Estimated by a model fitted to DFT

crystal; symmetry; system; theory; remark; result
o-HfO2; Pca21; Lu at a site normally held by Hf and Ni at an interstitial site on neighbouring sites; ML-HSE06; -; binding energy of the pair in charge state 0 0.36 eV
θ-Al2O3; C2/m; extra, interstitial Co atom beside substitutional Hf on the Al sublattice; surrogate HSE06; -; association energy for Hf_Al(+1) + Co_i(0) → Hf_Al–Co_i(+1) 0.62 eV
4H-SiC; P63mc; Mo_Si-V_C complex; ML-HSE06; shallow levels aren't counted; E(0/-1) − E_VBM 2.03 eV
diamond cubic Si; Fd-3m; nearest-neighbour pair of the C interstitial and Ni at an interstitial site; ML-HSE06; -; energy lowering upon pairing, C_i(+1) + Ni_i(0) → C_i–Ni_i(+1) 0.73 eV
zinc-blende GaAs; -; first-neighbour pair formed by a single O interstitial and the Li interstitial; ML-predicted HSE06; -; complex binding energy, Li_i(+1) + O_i(0) → Li_i–O_i(+1) 0.26 eV